Estimates, from a fitted model

Columns: ML-estimated atomic volume [Å³]; ML-estimated total thermal conductivity [W/(m K)]
V2NaAgH4O4: 9.77, 1.84
Sr2CoO3: 14.99, 2.91
Cl2FeH10N2O4 (C2/c): 10.01, 1.50
Ba4Be3Ga2H12O16: 10.66, 1.28
Cd3Si4O3Br18H4: 27.1, 0.57
ErVO0.6B3.4: 9.95, 19.5
Ba8Cu5.23C0.13Si6.3Ge33.68Sn0.48: 22.2, 7.7
Sr2P2O6F: 14.13, 1.47
YCrGeO5: 11.49, 4.32
P2H2CTeO8: 12.91, 1.56
Ba4RbAgN8: 20.4, 1.12
CoB2O4: 8.62, 10.0
CdGa2Cl8: 28.1, 0.93
Sr3CoMoO6: 13.60, 1.98
YbEuO3: 13.99, 4.25
Y5Ag2In4: 25.4, 11.2
Ti2P3H7SeO13: 10.87, 2.14
InH10N2Br5S: 16.11, 0.87
CoSiSe3: 21.4, 3.82
ScMgF3: 12.52, 3.93
BaSr2GaClO4: 17.34, 1.92
Cs2Ga6Cl3Te14: 34.0, 0.55
Er2Hf2Mo7S28: 24.3, 1.48
GeAsS (P4/nmm): 23.6, 3.70
Mg54Pt17: 18.97, 45.9
Yb2W4O11: 11.99, 4.99
CuAuCl5: 24.8, 1.01
NaZn4P3: 18.86, 2.52
HfSc2S6Pd: 20.5, 2.84
Ca2AlFePO3 (P4/nmm): 13.14, 3.51
Mg4Sb6Ru7: 17.97, 17.8
Y4Pd7Sb6: 20.8, 12.4